crystal	symmetry	system	theory	remark	result
Ag2In2Te3S	C2, no. 5	-	ML-r2SCAN+rVV10	-	stiffness matrix element C12 40 GPa
K3ScAs2	Ibam, no. 72	-	ML-r2SCAN+rVV10 shifted to the HSE06 gap	-	Δn(λ → ∞) 0.14
RaN	C2/m, no. 12	-	ML-DFT (r2SCAN)	-	specific heat c_v at 298 K 0.20 J g⁻¹ K⁻¹
ErNb15Al12Ga6Cu3	P4/mmm, no. 123	-	ML-DFT (r2SCAN)	4f moments left out	charge-current spin polarization P_j 0 %
ZnCu2AgGa2	P-3m1	-	ML-DFT (r2SCAN)	-	interband ε_2 at 0.75 eV 34
BaRaZr2O6	I4mm, no. 107	neutral zirconium monovacancy (V_Zr), Zr-rich	ML-DFT (r2SCAN)	-	defect formation energy without geometry optimisation 18 eV
Al2Tl2Te2MoF16	Imma, no. 74	-	ML-r2SCAN+U	-	highest spin moment in any atom-centred sphere 1.2 μ_B
AgZnPO4	Pna2_1, no. 33	-	ML-hybrid DFT (HSE06)	-	refractive index 1.7
DyMn3H2ClO5	Pnma, no. 62	at 300 K	ML-DFT (r2SCAN)	-	median group velocity of heat-carrying phonons 2.4 km s⁻¹
Sr3FeVReO9	P-3m1, no. 164	-	ML-DFT (r2SCAN)	-	volume 12 Å^3/atom
GaSb/In0.625Al0.375As0.375Sb0.625 on InP0.6875Sb0.3125(001)	-	-	ML-HSE06 with spin–orbit coupling	-	predicted bandgap of In0.625Al0.375As0.375Sb0.625 0.7 eV
V2GaPt	P4/mmm, no. 123	-	ML-DFT (r2SCAN)	-	d(log moment)/d(log volume) 2.8